Surrogate-model predictions for known or invented materials.

At the ML-r2SCAN level, PuSe [P63/mmc] shows a plasma energy of 1.16 eV.
At the ML-r2SCAN level, LaRhAg2 [Cmcm] shows a plasma energy of 3.38 eV.
According to ML-r2SCAN, Au2CuMg2Sn2Sr [P31m] has a plasma energy of 4.57 eV.
At the ML-r²SCAN+rVV10 level, Ba3Bi7Pd2 [Cmmm] shows a plasma energy of 3.43 eV.
At the ML-r2SCAN level, Ca2CeIn5 [Pbam] shows a plasma energy of 3.48 eV.
According to ML-r2SCAN, H4Mg3Pt [Cmcm] has a plasma energy of 2.76 eV.
At the ML-r²SCAN, from the Fermi surface level, Fe14Si7Th2 [P4/mmm] shows a ⟨ħω_p⟩ of 2.51 eV.
At the ML-r2SCAN level, AgSn3Zr5 [P63/mcm] shows a plasma energy of 2.73 eV.
According to ML-r2SCAN, Ta6Ti2V [C2/m] has a plasma energy of 3.44 eV.
According to ML-r2SCAN, BiIn2La5 [P6/mmm] has a plasma energy of 1.94 eV.
At the ML-r2SCAN level, Ga3InZn [I4mm] shows a plasma energy of 7.81 eV.
At the ML-r2SCAN level, AlSiY [I4/mmm] shows a plasma energy of 4.10 eV.
According to ML-r2SCAN, TiPdIn [Cmcm] has a plasma energy of 2.94 eV.
According to ML-r2SCAN, As2CaFeMn [I-4m2] has a plasma energy of 0.89 eV.
According to ML-r2SCAN, Fe2Mn3Pd2Pt [P4mm] has a plasma energy of 3.88 eV.
At the ML-r2SCAN level, CePt3Al2 [P6/mmm] shows a plasma energy of 4.51 eV.